A fitted model's guesses for materials that may not exist (not simulated directly):

Crystal & Symmetry & Case & Functional & Diffusion energy barrier [eV] \\
\hline
Gd3Ac5Se12 & Ia-3d & Gd migration by the vacancy mechanism, charge: 3, path: the easiest & ML-HSE06 on a learned potential's paths & 1.66 \\
Pm4CuAg5O6F7 & P-1 & migration of the Ag vacancy, ion charge: 1, path: the easiest & ML-r²SCAN on a learned potential's paths & 0.33 \\
Rb2NaNbOF5 & I4mm & F_i migration, ion charge: -1, path: the easiest & ML-HSE06 on a learned potential's paths & 0.19 \\
CuSiO3 (copper(II) metasilicate) & P21/m & migration of the O vacancy, ion charge: -2, path: the easiest & ML-HSE06 on a learned potential's paths & 0.92 \\
Ca3In2O6 & I4/mmm & Ca migration by the vacancy mechanism, charge: 2, path: the easiest & ML-HSE06 on a learned potential's paths & 0.63 \\
MgCdS2 & P-4m2 & S migration by the interstitial mechanism, path: the easiest & ML-r²SCAN+rVV10 on a learned potential's paths & 0.61 \\
PdAl3 & Pm-3m & migration of the Al vacancy, path: the easiest & ML-r²SCAN on a learned potential's paths & 0.53 \\
ZrAl2B4P2 & P4mm & migration of the P vacancy, path: the easiest & ML-r²SCAN on a learned potential's paths & 2.15 \\
La5ScAsSe11 & P3m1 & Se_i migration, path: the easiest & ML-r²SCAN+rVV10 on a learned potential's paths & 0.54 \\
Ba11Sb10 & Immm & Ba_i migration, path: the easiest & ML-r²SCAN on a learned potential's paths & 0.67 \\
Al2Zn8InGaSe14 & Pmm2 & Zn_i migration, ion charge: 2, path: the easiest & ML-HSE06 on a learned potential's paths & 0.68 \\
CuAu-type MgIn & - & In_i migration, path: the easiest & ML-r²SCAN on a learned potential's paths & 0.08 \\